Surrogate-model predictions

We ran surrogate HSE06 on W on the Al sublattice directly beside the C-on-Al substitution in alpha-Al2O3 (remark: shallow levels aren't counted) and found that its (0/-2) level measured from the valence band maximum is 5.41 eV.
When Mg on C's site next to Se on C's site in diamond is calculated with ML-predicted HSE06 (remark: shallow levels aren't counted), the E(0/-1) − E_VBM is 4.76 eV.
When a Li atom at an interstitial site beside an O vacancy in zincite (ZnO) is calculated with ML-estimated HSE06, the binding energy (positive if they attract) (between neutral defects) is 0.1 eV.
When Ge on Ga's site next to K on Ga's site in zinc-blende GaAs (space group F-43m) is calculated with estimated HSE06, the binding energy of the pair in charge state -1 is 0.64 eV.
We ran ML-estimated r2SCAN on interstitial Mn diffusion in ZnTe (space group F-43m) (zinc-blende, charge +1) and found that its hopping barrier for long-range diffusion is 0.49 eV.
We ran ML-predicted HSE06 on the 1NN complex of a single Si atom replacing Hf with a single Cu atom replacing Hf in HfO2 (space group Pca21) and found that its complex binding energy for total charge -1 is 1.07 eV.
We ran surrogate HSE06 on interstitial H next to interstitial Li in α-quartz SiO2 (space group P3221) and found that its binding energy with the Fermi level at the valence band's top is -1.15 eV.
We ran ML-predicted HSE06 on substitutional Mg on the Ga site next to a single F atom replacing O in InGaZnO4 (space group P2/m) (an ordered alloy) (remark: shallow levels aren't counted) and found that its +1/0 charge-state transition energy above the VBM is 0.05 eV.
When a complex of O at an Y site and Zn on the Y site in bixbyite Y2O3 is calculated with ML-HSE06 (remark: shallow levels aren't counted), the ε(+1/0) referenced to the valence band edge is 1.21 eV.
When a nearest-neighbor pair of P in place of one C atom and Al replacing a C atom in 4H-SiC is calculated with estimated HSE06, the complex binding energy with E_F at the conduction band's bottom is 0.33 eV.
When Hf_int(+1) in GaP (space group F-43m) (zinc-blende) is calculated with surrogate r2SCAN, the hopping barrier for long-range diffusion is 1.74 eV.
We ran ML-HSE06 on the nearest-neighbour pair of the Ga-on-O substitution and the O interstitial in monoclinic ZrO2 (space group P21/c) and found that its binding energy (Fermi level at the host's own trapped hole's level) is -0.37 eV.
We ran estimated HSE06 on a nearest-neighbor pair of a missing arsenic atom and strontium replacing a boron atom in zinc-blende BAs and found that its binding energy associated with Sr_B(+1) + v_As(+1) → Sr_B–v_As(+2) is 2.54 eV.
We ran surrogate HSE06 on Lu on Ga's site next to Mn on In's site in In0.5Ga0.5As, with In and Ga in alternate (001) planes (the real alloy is mostly random) and found that its binding energy for Lu_Ga(0) + Mn_In(-1) → Lu_Ga–Mn_In(-1) is 0.09 eV.
When W_Cd with a neighbouring V_Cd carrying total charge +2 in CdTe (space group F-43m) (zinc-blende) is calculated with estimated r2SCAN, the migration barrier is 1.97 eV.
We ran ML-HSE06 on the C-on-S substitution directly beside the Sn-on-W substitution in 2H-WS2 (space group P63/mmc) and found that its binding energy (positive if they attract) (Fermi level at the conduction band's bottom) is -0.76 eV.
We ran ML-predicted HSE06 on a vacancy left by a missing Hf atom as a nearest neighbour of a single Sr atom replacing Hf in Hf0.5Zr0.5O2 in hafnia's polar orthorhombic form, with Hf and Zr in alternate (001) planes and found that its binding energy evaluated at mid-gap is -0.71 eV.
When the +2 state of interstitial Ag atoms in MgO (rock-salt) is calculated with ML-HSE06, the migration barrier is 0.93 eV.
When one Cu atom in an interstitial position as a nearest neighbour of one Ni atom in place of a host Ga atom in wurtzite GaN is calculated with estimated HSE06, the neutral-state association energy is 3.25 eV.
When a H_Ge substitution beside Be replacing a Ge atom in zinc-blende SiGe (space group F-43m) (an ordered alloy) is calculated with estimated HSE06, the fixed-charge binding energy for Be_Ge(-2) + H_Ge(-1) + h⁺ → Be_Ge–H_Ge(-2) is -0.09 eV.
We ran surrogate HSE06 on one P atom in place of a host W atom as a nearest neighbour of the Li_W substitutional defect in 2H-WSe2 and found that its pair binding energy (Li_W(0) + P_W(0) → Li_W–P_W(0)) is 1.08 eV.
We ran estimated HSE06 on interstitial Na as a nearest neighbour of one F atom in an interstitial position in silicon (remark: shallow levels aren't counted) and found that its ε(+2/0) − E_V is 0.32 eV.
We ran estimated HSE06 on a V_O vacancy beside substitutional indium on the germanium sublattice in alpha-quartz GeO2 and found that its energy gain upon In_Ge(-1) + v_O(+2) → In_Ge–v_O(+1) is 2.29 eV.
When interstitial bromine diffusion in Sc2O3 (space group Ia-3) (bixbyite, charge +1) is calculated with surrogate r2SCAN, the migration barrier is 1.57 eV.
When I on O moving with a neighbouring V_O carrying total charge +1 in BeO (wurtzite) is calculated with ML-r2SCAN, the migration enthalpy is 5.02 eV.
When the Ti_Sn-N_i complex in rutile SnO2 (space group P42/mnm) is calculated with ML-HSE06, the charge-conserving binding energy for Ti_Sn(0) + N_i(+1) → Ti_Sn–N_i(+1) is 0.67 eV.
When Si on Hf's site next to Sr on Hf's site in HfSiO4 (space group I41/amd) is calculated with ML-HSE06, the binding energy evaluated at mid-gap is 0.57 eV.
We ran ML-HSE06 on a nearest-neighbor pair of a Ga vacancy and a P_Ga substitution in monoclinic Ga2O3 and found that its fixed-charge binding energy (q = +2) is 0.89 eV.